# Approximate values from a learned model for real and hypothetical materials

## cesium gold selenide (Cs4Au6Se5) [P31m, #157]
ML-r2SCAN+rVV10 results
valence-band hole effective mass: 4 m_0

## SrMgSbF [R3c]
ML-r2SCAN results
valence-band hole effective mass: 0.6 m_0

## CdGe3Br8 [R-3m, #166]
ML-r2SCAN+rVV10 results
valence-band hole effective mass: 1.9 m_0

## lanthanum indium telluride (La5InTe8) [I-4, #82]
ML-r2SCAN+rVV10 results
valence-band hole effective mass: 0.7 m_0

## nickel tantalum oxide (NiTaO4) [P2/c, #13]
ML-r2SCAN+U results
valence-band hole effective mass: 1.7 m_0

## rubidium silver chloride (Rb2AgCl4) [Cmce, #64]
ML-r2SCAN results
valence-band hole effective mass: 1.1 m_0

## barium nickel chloride (BaNiCl5) [Immm, #71]
ML-r2SCAN+U+rVV10 results
valence-band hole effective mass: 1.0 m_0

## NaCdHSe [R-3m, #166]
ML-r2SCAN results
valence-band hole effective mass: 1.1 m_0